Predictions of a model fitted to DFT for materials that may not exist.

ML-r²SCAN gives the (001) facet of Ce<sub>3</sub>Ge<sub>2</sub>Sn<sub>2</sub> [C2/m, No. 12] a surface energy of 0.80 J/m².
ML-r²SCAN+rVV10 gives the (01-18) surface of SrMgSeS [R3m] a surface energy of 0.54 J/m².